Estimates, from a fitted model

Nominal ML-estimated volume per atom of Cs0.6K0.4UCrO6: 17.32 Å³